Output of a DFT surrogate for real and hypothetical materials (not calculations).

With ML-r²SCAN+rVV10 with HSE06 band edges, we obtain for a Ta(110)/SrO-terminated SrTiO3(001) (cubic perovskite structure) stack a ΦBn of -0.1 eV.
With ML-r²SCAN+rVV10 with HSE06 band edges, we obtain for CuAu(101) on Sc2O3(110) (bixbyite structure) a ΦBn of 2.7 eV.
With ML-r²SCAN+rVV10 with HSE06 band edges, we obtain for Au(111) on La-ended La2SiO5(010) (X1 oxyorthosilicate structure) a ΦBn of 3.4 eV.
With ML-r²SCAN+rVV10 with HSE06 band edges, we obtain for RuAl(110) on ZnGa2O4(001) (spinel structure) a ΦBn of 0.8 eV.
Calculations on a Tl(0001)/La-terminated La2SiO5(010) (X1 oxyorthosilicate structure) stack with ML-r²SCAN+rVV10 with HSE06 band edges yield a ΦBn of 2.2 eV.
Calculations on a TiN(001)/Nb2O5(100) (B-type pentoxide structure) stack with ML-r²SCAN+rVV10 with HSE06 band edges yield a ΦBn of 0.4 eV.
Calculations on a CuZn(110)/Sc2O3(110) (bixbyite structure) stack with ML-r²SCAN+rVV10 with HSE06 band edges yield a ΦBn of 2.3 eV.
Calculations on an Ag(001)/Li3PO4(110) (lithiophosphate structure) stack with ML-r²SCAN+rVV10 with HSE06 band edges yield a ΦBn of 4.6 eV.
Calculations on a Pd(111)/GaPO4(01−12) (berlinite structure) stack with ML-r²SCAN+rVV10 with HSE06 band edges yield a ΦBn of 2.9 eV.
Calculations on TiN(001) on HfO2(−111) (baddeleyite structure) with ML-r²SCAN+rVV10 with HSE06 band edges yield a ΦBn of 1.3 eV.
With ML-r²SCAN+rVV10 with HSE06 band edges, we obtain for an In(101)/Si3N4(0001) (α-silicon nitride structure) stack a ΦBn of 3.9 eV.
With ML-r²SCAN+rVV10 with HSE06 band edges, we obtain for an Ag(001)/PbF2(111) (fluorite structure) stack a ΦBn of 2.1 eV.
With ML-r²SCAN+rVV10 with HSE06 band edges, we obtain for a Pb(111)/TiO2(100) (rutile structure) stack a ΦBn of 0.3 eV.
With ML-r²SCAN+rVV10 with HSE06 band edges, we obtain for a Ga(010)/LaAlO3(10−10) (rhombohedral perovskite structure) stack a ΦBn of 1.7 eV.
Calculations on Re(0001) on CaTiO3(001) (orthorhombic perovskite structure) with ML-r²SCAN+rVV10 with HSE06 band edges yield a ΦBn of 0.2 eV.
With ML-r²SCAN+rVV10 with HSE06 band edges, we obtain for a Ga(010)/NaF(001) (rock salt structure) stack a ΦBn of 4.7 eV.